Compound, Space group, Case, Method, Specific surface energy [J/m^2]
(021)-oriented orthorhombic LaNi2Pd surface, Cmcm, -, ML-r²SCAN, 1.32
CaNb2O6, C2/c, (100) surface, ML-r²SCAN, 0.85
K2CoH5, P4/mmm, (001) surface, ML-r²SCAN, 0.25
ZnSiSbP, C2, (201) surface, ML-r²SCAN, 0.74
(001)-oriented tetragonal F7Mn2Rb3 surface, I4/mmm, -, ML-r2SCAN+U, 0.21
(210)-oriented cubic F3Hf surface, Fm-3m, -, ML-r2SCAN+rVV10, 0.51
Rb2Ru4O7, P-31m, (0001) surface, ML-r2SCAN+rVV10, 0.44
(001)-oriented tetragonal La2SnTe surface, P4/mmm, -, ML-r²SCAN, 0.55
CdNbS, Pmmn, (012) surface, ML-r2SCAN+rVV10, 1.00
(100)-oriented tetragonal O4Zr3 surface, P-4m2, -, ML-r²SCAN, 1.62
Zr3P, Pnma, (121) surface, ML-r²SCAN, 1.90
(001)-oriented monoclinic Ga2Rh8V surface, C2/m, -, ML-r²SCAN, 1.99